# Learned estimates of DFT results for known or invented materials

Crystal & Symmetry & Functional & Remark & Result \\
\hline
hexagonal Ti$_2$GaC(0001) with a cubic Li$_2$AgSb(100) overlayer & - & ML-r2SCAN+rVV10 & this method failed a lab check & work of separation 2.56 J/m² \\
a-Hf-La-Al-Si-O (cation ratio Hf:La:Al:Si = 52:18:15:15) & - & ML-r2SCAN & a learned potential made the glass & static dielectric constant 15.9 \\
SrAg2Ge2 & I4/mmm & ML-r2SCAN & - & plasma frequency 5.47 eV \\
tetragonal Bi$_2$Ba$_4$N & I4/mmm, No. 139 & ML-HSE06 & - & predicted band gap 0.00 eV \\
triclinic Ni$_3$CrNa$_5$BF$_{17}$ & P$\bar{1}$, No. 2 & ML-r2SCAN+U & without LO-TO splitting & top optical phonon 894 cm-1 \\
I41/amd ScVO4(110) on I-42d AgAlTe2(110) & - & ML-r2SCAN+rVV10 & this method failed a lab check & work of separation 0.58 J/m² \\
amorphous Si74Al14Y12 oxide & - & ML-r2SCAN+rVV10 & a learned potential made the glass & formation energy -3.09 eV/atom \\
tetragonal PdMo$_7$Sc$_7$Hf$_{14}$ & I4/mcm, No. 140 & ML-r2SCAN & - & plasma frequency 1.99 eV \\